All values below are estimates from a machine-learned model of what the named method would give, not calculations or measurements. Some random noise has been added.

When the Wᵢ-La_Ti associate in rutile TiO₂ is treated with surrogate HSE06, the association energy for neutral pair from neutral constituents (positive means attraction) is 3.40 eV.
In the case of the (Sc_Si + F_Ge) complex in zinc-blende SiGe (ordered mixed crystal), the Eb (neutral pair from neutral constituents, positive if bound) from surrogate HSE06 is 3.7 eV.
Note on a Se–In defect pair (Se_N–In_Si) in beta-trisilicon tetranitride: association energy (isolated defects minus complex) for neutral defects with surrogate HSE06 is 5.1 eV.
Turning to Si-site Pd paired with a N vacancy in sinoite (Si2N2O), the surrogate HSE06 Eb (positive if bound) for neutral pair from neutral constituents amounts to 5.2 eV.
With surrogate r²SCAN, the dopant segregation energy (best interface site relative to the semiconductor interior, negative if the interface is preferred) for an interface between Hf$_{5}$Si$_{3}$ and Ge(100) containing substitutional sulfur on the Ge site (remark: an idealized interface) is -3.4 eV.
System: arsenic incorporated on the phosphorus sublattice next to hafnium incorporated on the indium sublattice in InP; functional: surrogate HSE06; pairing energy (positive = bound) for neutral defects: about 0.2 eV.
Density functional theory with surrogate HSE06 puts the binding energy of the complex for neutral defects (positive = bound) for the (Ga_Ge + S_i) complex in Ge at 0.5 eV.
